Sr3Al(BO3)3 [R-3]
functional: ML-DFT-r2SCAN
r2SCAN electronic dielectric constant: 2.99

MgFeS2 [R3m]
functional: ML-HSEsol
formation energy: -1.08 eV atom⁻¹

Ba8Ca12Sb15 [I-43d]
functional: ML-DFT-r2SCAN
electrical resistivity at 300 K: 176 micro-ohm cm

Sc2B3Sn [P6/mmm], (11-21) surface
functional: ML-DFT-r2SCAN
surface energy: 1.57 J m-2

Fr2PdH6 [P63/m], neutral V_H, H-rich chemical potentials
functional: ML-r²SCAN+rVV10
defect formation energy: 0.93 eV

V3Ge (110) [Pm-3n] on a SrO2 (001) [I4/mmm] substrate
functional: ML-r²SCAN+rVV10 with HSE06 band edges
remark: this method failed a lab check
electron injection barrier: 2.48 eV

CuTe (001) [Pmmn] on a Sc2O2S (0001) [P63/mmc] substrate
functional: ML-r²SCAN+rVV10 with HSE06 band edges
remark: this method failed a lab check
electron injection barrier: 2.16 eV

amorphous Zr58Ge36N6 oxide
functional: ML-r²SCAN with HSE06's shift
remark: a learned potential made the glass; this method failed a lab check
estimated Tauc band gap: 4.90 eV

a-Hf10.6Zr11Al10.2Si6.1O44.7N17.4
functional: ML-r²SCAN+rVV10
remark: a learned potential made the glass
Young's modulus: 148 GPa

Ca9Y6Ge3N5 [P4/mmm]
functional: ML-DFT-r2SCAN
plasma frequency: 2.09 eV

a-Te26.3Nb4.2W1.6O67.9
functional: ML-r²SCAN with HSE06's shift
remark: a learned potential made the glass; this method failed a lab check
estimated Tauc band gap: 3.53 eV

KNa2BTe3 [Pmmn]
functional: ML-DFT-HSE06
estimated band gap: 2.17 eV

Ag8MoCr2 (001) [C2/m]
functional: ML-DFT-r2SCAN
vacuum work function: 4.20 eV

YAs (110) [Fm-3m]
functional: ML-r²SCAN+rVV10
vacuum work function: 3.94 eV

Ag2CuAsO4 [P1], Mo on Ag's site
functional: an ML model of the study of a defect (r²SCAN, against HSE06's band edges)
remark: further charges may be stable
defect formation energy at mid-gap under the most favorable growth conditions: 4.11 eV

Co2Si (001) [Pnma]/AgI (110) [F-43m] junction
functional: ML-r²SCAN+rVV10
remark: this method failed a lab check
W_sep: 1.19 J m-2

a-Y21.6La12In6.4O60
functional: ML-r²SCAN+rVV10
remark: a learned potential made the glass
density: 5.69 g/cm^3

BaGe(PO4)2 [C2/m], C_O
functional: ML-DFT-HSE06
remark: further charges may be stable
trap level Et − Ev (0/-): 3.67 eV

Cs2RbScF6 [Fm-3m]
functional: ML-DFT-r2SCAN
conduction-band effective mass: 0.56 m_0

CaPdPt [Imma]
functional: ML-DFT-r2SCAN
G-modulus: 52 GPa

Mo host with N solute at T = 850 K
functional: ML-DFT-r2SCAN
grain-boundary segregation free energy ΔG_seg: -2.08 eV

ZnSe2S2O6F6 [R-3]
functional: ML-r²SCAN and r²SCAN+rVV10
electronic contribution to the dielectric constant: 2.62

a-Zn18.6Si16.2Al5.7O59.5
functional: ML-r²SCAN+rVV10
remark: a learned potential made the glass
energy of formation: -2.47 eV atom⁻¹

BaGaIrO6 [P312]
functional: ML-DFT-r2SCAN
hole effective mass: 6.0 m_0

CoAuMn2 [Fm-3m]
functional: ML-DFT-r2SCAN
plasma frequency: 5.41 eV

NaF (100) [Fm-3m]/Nd2O2Se (01-11) [P-3m1] heterointerface
functional: ML-r²SCAN+rVV10 with HSE06 band edges
remark: 4f levels left out
valence-band offset (NaF minus Nd2O2Se): -4.68 eV

PbY2Te4 [C2/m]
functional: ML-DFT-r2SCAN
electronic contribution to the dielectric constant: 9.3

a-Si20.5Sr13.9Y4.3O61.3
functional: ML-DFT-r2SCAN
remark: a learned potential made the glass
ΔEf: -3.20 eV atom⁻¹

AgBO2 [I41/amd]
functional: ML-DFT-r2SCAN
remark: without LO-TO splitting
maximum zone-center phonon frequency (no LO-TO splitting): 1373 cm-1

LaFeO3 (02-21) [R-3]
functional: ML-DFT-r2SCAN
surface energy: 0.91 J m-2

Rb2Eu(CO3)2 [Imm2]
functional: ML-DFT-r2SCAN
remark: without LO-TO splitting
maximum zone-center phonon frequency (no LO-TO splitting): 1488 cm-1

Y8GeTe3Se3 [R-3m], neutral V_Te, Te-rich chemical potentials
functional: ML-r²SCAN+rVV10
defect formation energy: 4.14 eV